A machine-learned model estimated all of the following values to approximate the stated functional; they are not calculations or measurements. Some random noise has been added.

Going by surrogate r2SCAN, the interfacial work of separation (both surfaces relaxed, impurity retained by the one that binds it more strongly) for the interface between Au(111) and wurtzite-type BeO(11-20) containing a sheet density of 2.0e14 B atoms per cm² (remark: not checked against measurements) should be about 0.16 J/m2.
The predicted relaxed separation work (lower of the values for leaving the impurity on the film or on the substrate) for MoB2(10-14) (rhombohedral MoB2 structure) coated with Mg(0001), with 0.77 ML of N at the boundary (remark: this method has passed no lab check, and failed one on pairs that react), using surrogate r2SCAN+rVV10, is about 2.7 J/m².
The surrogate r2SCAN+rVV10 data give the work of adhesion (energy per area to part the interface into relaxed surfaces, leaving the impurity where the energy is lower) for Au(001) on NaF(001) (rock salt structure) with B at a coverage of 1/2 ML between them (remark: this method failed a lab check: a work of adhesion's change between two substrates) as 0.4 J/m2.
For the interfacial work of separation (both surfaces relaxed, impurity retained by the one that binds it more strongly) for an overlayer of W(110) on rutile-type IrO2(100) with H at an areal density of 11.8 nm^-2 at the buried interface (remark: not checked against measurements), the surrogate r2SCAN value is about 2.84 J/m².
The relaxed separation work (lower of the values for leaving the impurity on the film or on the substrate) for Ag(111) in contact with W-ended tungsten carbide-type WC(0001) across an interface containing 9.8 atoms/nm² of H (remark: not checked against measurements), according to surrogate r2SCAN, is 1.6 J/m².
Turning to Ca(111) deposited over C at 4.9 atoms per nm² on TaN-ended Ta2N(-12-11) (ε-Fe2N structure) (remark: not checked against measurements), the surrogate r2SCAN relaxed work of separation (impurity left on the energetically preferred surface) amounts to about 2.4 J/m2.
As for Sn(100) bonded to TiSi2(001) (C54 structure) with 12.8 atoms of O per square nanometre in between (remark: not checked against measurements), the interfacial work of separation with surrogate r2SCAN comes out at 0.05 J/m².
We report the surrogate r2SCAN+rVV10 relaxed interfacial work of separation for a film of TiAl(101) on Hf-ended SrHfO3(101) (orthorhombic perovskite structure) with 2/3 ML of Cr at the interface (remark: this method failed a lab check: a work of adhesion's change between two substrates) as 1.9 J/m².
